Estimates, from a fitted model

Columns: ML-estimated melting point [K]; ML-estimated heat conductivity [W/(m K)]; ML-estimated Debye temperature [K]
K3Sb2I9 = 772 0.34 120
Gd2Mg3As4 = 1751 2.9 300
NaCdAs2F13 = 565 1.5 230
Ta8B11 = 3331 67 610
GeTa2Te6 = 1282 1.4 160
Mn2AlBr4Cl3 = 609 0.9 150
LuZn11 = 1053 44 350
CdAs2S4 = 750 1.3 200